ML estimates (not calculations)

formula; space group; case; method; E_form [eV]
CuInSnSiN4; P21/c; V_N[0], N-rich; ML-r²SCAN; 1.58